Estimates, from a fitted model

compound | ML-estimated energy gap [eV]
B2MnCoO6 2.0
InSb0.07As0.93 0.34
Dy2Se0.6S2.4 [Pnma] 2.5
IrCuSe4S 0.64
Bi0.8Ta0.2TeO4 3.3
C3H7 9.5
OF 5.0
NiReTb2O6 1.3